Estimated by a model fitted to DFT

surrogate r2SCAN+rVV10 predicts that the Au(001)/Li3PO4(010) interface (remark: this method failed a lab check: a work of adhesion's change between two substrates) has a work of separation of 0.59 J/m².
surrogate r2SCAN+rVV10 predicts that a cubic ScRh3(110)/tetragonal MnPt(001) stack has a work of separation of 4.82 J/m².
surrogate r2SCAN+rVV10 gives Ru(0001) on Mo2C(111) (ζ-Fe2N structure) (remark: this method has passed no lab check, and failed one on pairs that react) a work of separation of 4.28 J/m².
surrogate r2SCAN+rVV10 predicts that an orthorhombic Ba2ZnAs2(010)/cubic TlBr(110) stack has a work of separation of 0.66 J/m².
surrogate r2SCAN+rVV10 gives a cubic BAs(110)/cubic ZnGa2O4(110) stack a work of separation of 1.99 J/m².
surrogate r2SCAN+rVV10 gives P63/mmc Ti(10-10) on F-43m ZnS(110) (remark: this method failed a lab check: work of separation) a work of separation of 2.62 J/m².
surrogate r2SCAN+rVV10 gives Pm-3m ZrRu(100) on P4/nmm BaZrN2(001) (remark: this method failed a lab check: work of separation) a work of separation of 1.67 J/m².
surrogate r2SCAN+rVV10 predicts that a cubic ScRh3(110)/orthorhombic SrNbO3(010) stack has a work of separation of 3.1 J/m².
surrogate r2SCAN+rVV10 predicts that a cubic TiIr3(111)/tetragonal Bi2OS2(001) stack (remark: this method failed a lab check: work of separation) has a work of separation of 1.95 J/m².
surrogate r2SCAN+rVV10 predicts that a cubic ZrO2(110)/orthorhombic NaAlF4(010) stack has a work of separation of 1.28 J/m².
surrogate r2SCAN+rVV10 predicts that a tetragonal TiSb2(110)/tetragonal Hf3Ge2(110) stack has a work of separation of 2.79 J/m².
surrogate r2SCAN+rVV10 predicts that a cubic CaTe(100)/tetragonal PbBrF(001) stack has a work of separation of 0.24 J/m².
surrogate r2SCAN+rVV10 predicts that an orthorhombic BaAg2(011)/hexagonal Cd(0001) stack has a work of separation of 1.1 J/m².
surrogate r2SCAN+rVV10 gives an orthorhombic ZrSi2(010)/cubic Li3NbO4(100) stack (remark: this method failed a lab check: work of separation) a work of separation of 1.41 J/m².
surrogate r2SCAN+rVV10 gives Pmmn Cu3Ge(001) on Pnnm CrB4(101) a work of separation of 2.49 J/m².
surrogate r2SCAN+rVV10 gives a cubic Pt(100)/rhombohedral GaF3(10-14) stack (remark: this method failed a lab check: work of separation) a work of separation of 0.67 J/m².